Crystal & Space group & Method & Longitudinal sound speed [km/s] \\
\hline
NaHSeO3 & P212121 & ML-r2SCAN meta-GGA & 3.8 \\
tetragonal HfAl₂Pt & I4̄m2, No. 119 & ML-r2SCAN meta-GGA & 4.9 \\
monoclinic Be₂Cd₂TeSe₃ & C2, No. 5 & ML-r2SCAN+rVV10 & 4.3 \\
trigonal KPt₂O₆ & P3̄1m, No. 162 & ML-r2SCAN meta-GGA & 3.8 \\
orthorhombic YRh₅P₂ & Immm, No. 71 & ML-r2SCAN meta-GGA & 5.7 \\
monoclinic ZnFeAg₉Rh & P2/m, No. 10 & ML-r2SCAN meta-GGA & 3.9 \\
cubic Cu₂ZnO₄ & Fd3̄m, No. 227 & ML-r2SCAN+U & 6.9 \\
tetragonal Si₄B₄O₇N₄H₂ & I4̄, No. 82 & ML-r2SCAN meta-GGA & 8.1 \\
triclinic CdAl₂Te₃Se & P1, No. 1 & ML-r2SCAN+rVV10 & 3.5 \\
ScVIrRh & F-43m & ML-r2SCAN meta-GGA & 4.9 \\
orthorhombic C₂H₅Li₂NO₆S & Pna2₁, No. 33 & ML-r2SCAN+rVV10 & 5.2 \\
rhombohedral LuGe₆Bi₃Pd₂Pt₁₂ & R3, No. 146 & ML-r2SCAN meta-GGA & 3.6 \\
triclinic Zn₃Fe₃CuBi₂F₂₄ & P1̄, No. 2 & ML-r2SCAN+U & 3.9 \\
MgPt5Al2 & I4/mmm & ML-r2SCAN meta-GGA & 4.6 \\
rhombohedral Fe₂AuGe₄ & R3̄m, No. 166 & ML-r2SCAN meta-GGA & 4.2 \\
monoclinic WGa₃ & Cm, No. 8 & ML-r2SCAN meta-GGA & 4.8 \\
rhombohedral Sr₄Yb₄In₂As₇ & R3m, No. 160 & ML-r2SCAN+rVV10 & 3.8 \\
triclinic La₆Nd₃V₆Ge₆Rh₁₀ & P1, No. 1 & ML-r2SCAN meta-GGA & 4.4 \\
rhombohedral MnAu₄Ga₃ & R3̄m, No. 166 & ML-r2SCAN meta-GGA & 3.1 \\
monoclinic C₁₂H₈InN₂O₆ & C2/c, No. 15 & ML-r2SCAN+rVV10 & 4.0 \\
Bi5Sb3S & P63/mcm & ML-r2SCAN meta-GGA & 2.8 \\
BaAg2TeSe & P3m1 & ML-r2SCAN+rVV10 & 3.2 \\
tetragonal Mg₆PtZn & I4/mmm, No. 139 & ML-r2SCAN meta-GGA & 4.5 \\
C12H8CoBr2O6 & C2/c & ML-r2SCAN+rVV10 & 4.0 \\
tetragonal Li₃SbS₄ & I4̄2m, No. 121 & ML-r2SCAN meta-GGA & 4.5 \\
hexagonal Nb₄SiGeC₂ & P6̄m2, No. 187 & ML-r2SCAN meta-GGA & 6.9 \\
monoclinic C₁₄H₁₆CdN₂O₆Se & C2/c, No. 15 & ML-r2SCAN+rVV10 & 3.8 \\
Pr2Rh3Al & R-3m & ML-r2SCAN meta-GGA & 4.6 \\
trigonal SrCaCu₂Si₂ & P3̄m1, No. 164 & ML-r2SCAN meta-GGA & 5.1 \\
CaPt2GaSi & P1 & ML-r2SCAN meta-GGA & 4.1 \\
orthorhombic InSiAs₃ & Pnma, No. 62 & ML-r2SCAN meta-GGA & 4.6 \\
tetragonal GdZn₁₂ & I4/mmm, No. 139 & ML-r2SCAN meta-GGA & 4.7 \\